Calculated results with some random noise added

approximate HSE06 run on 4H-SiC [P63mc], Sc at a Si site (remark: at or just beyond a band edge in HSE06) finished: location of ε(+1/0) above the valence band edge = 0.14 eV